At the ML-r2SCAN with HSE06 band edges level, LaSe/GaN(0001) (remark: this method failed a lab check) shows an electron barrier of 0.2 eV.